Ag2HfSe3 in C2/m, (10-1) face
functional: ML-r²SCAN
ionization potential (IP): 5.58 eV

ordered Sr0.25Ca0.75O in R-3m, (01-18) face
functional: an ML model of the study of adsorption in HSE06+D4 (starting from r2SCAN's structures)
adsorption energy ΔE_F calculated with HSE06+D4: 0.72 eV

δ-Ni2Si(100)/tetragonal PbF4(001) junction
functional: ML-r2SCAN+rVV10
remark: this method failed a lab check
interfacial work of separation: 2.87 J/m2

bilayer Li2Ge(OH)6
functional: ML-r2SCAN+rVV10
remark: this method failed a lab check
work of adhesion: 0.457 J/m2